{"compound": "AgORbS2Zr", "space_group": "No. 216", "method": "ML-r2SCAN+SOC", "conduction spin splitting [meV]": 0.0}
{"compound": "Ba4Mg(CN2)4F2", "space_group": "P21/c", "method": "ML-HSE06", "electronic polarisability [Å³ per formula unit]": 28.5}
{"compound": "PTi4W3", "space_group": "No. 109", "method": "ML-r²SCAN", "interband ε2 (1 eV)": 41.6}
{"compound": "NiScSn", "space_group": "No. 189", "method": "ML-r²SCAN", "Debye temperature [K]": 382}
{"compound": "Al3Mg2Si5", "space_group": "No. 6", "method": "ML-r²SCAN", "bulk over shear modulus": 2.10}
{"compound": "AlMnY2", "space_group": "No. 123", "method": "ML-r²SCAN", "resistivity times mean free path along worst axis [×10⁻¹⁶ Ω m²]": 24.6}
{"compound": "BiO6RhRu", "space_group": "No. 1", "method": "ML-r²SCAN", "elastic constant (C12) [GPa]": 101}
{"compound": "Ta2AlFe8", "space_group": "C2/m", "method": "ML-r²SCAN", "elastic constant (C33) [GPa]": 290}
{"compound": "CoGe6TiV3Zr2", "space_group": "No. 156", "method": "ML-r²SCAN", "rms Fermi velocity [×10⁵ m/s]": 1.96}
{"compound": "CsCuSe3U", "space_group": "No. 63", "system": "(100) surface plane, from the bulk band edges", "method": "ML-r²SCAN", "electron affinity [eV]": 3.59}
{"compound": "Pt2RhSi2Y", "space_group": "No. 164", "method": "ML-r²SCAN", "states at Fermi level with spin-orbit coupling [per eV per atom]": 0.334}
{"compound": "KNdS4", "space_group": "P4/nbm", "method": "ML-r2SCAN+rVV10", "isochoric specific heat at 298 K [J/(g K)]": 0.436}
{"compound": "As2CdP2Sn2Zn", "space_group": "No. 12", "method": "ML-r2SCAN and r2SCAN+rVV10", "reflectance below the gap": 0.325}
{"compound": "GaN2SeV4", "space_group": "No. 166", "method": "ML-r²SCAN", "largest spin moment within a sphere [μB]": 1.37}
{"compound": "Ge5Nb3", "space_group": "No. 189", "method": "ML-r²SCAN", "elastic constant (C12) [GPa]": 86}
{"compound": "Au5Ca6P", "space_group": "No. 71", "method": "ML-r²SCAN", "interband ε2 (2 eV)": 11.2}